Surrogate-model predictions

We ran ML-predicted r2SCAN+rVV10 on Nb$_{2}$Se$_{9}$(010) covered by Cu(111) (remark: this method failed a lab check: work of separation) and found that its interface separation energy is 1.39 J m-2.

When MgSe$_{2}$(110) covered by RuO$_{2}$(110) is calculated with ML-predicted r2SCAN+rVV10 (remark: this method failed a lab check: work of separation), the interface separation energy is 1.91 J m-2.

We ran ML-predicted r2SCAN+rVV10 on Ga$_{2}$Se$_{3}$(010) covered by TmIn$_{3}$(110) (remark: this method failed a lab check: work of separation) and found that its interface separation energy is 1.34 J m-2.

We ran ML-predicted r2SCAN+rVV10 on TiRu(100) covered by Ni$_{3}$S$_{2}$(10$\bar{1}$1) and found that its interface separation energy is 3.66 J m-2.

When the Ga(010)/NbN(110) interface is calculated with ML-predicted r2SCAN+rVV10 (remark: this method has passed no lab check, and failed one on pairs that react), the work of interfacial separation per unit area is 2.56 J m-2.

We ran ML-predicted r2SCAN+rVV10 on LiGa(111) covered by MoP(10$\bar{1}$1) and found that its interface separation energy is 1.98 J m-2.

We ran ML-predicted r2SCAN+rVV10 on YMg(100) covered by Pd$_{3}$Sn(100) and found that its interface separation energy is 4.03 J m-2.

When monoclinic Ga$_{2}$O$_{3}$(100) covered by NaF(100) is calculated with ML-predicted r2SCAN+rVV10, the interface separation energy is 0.38 J m-2.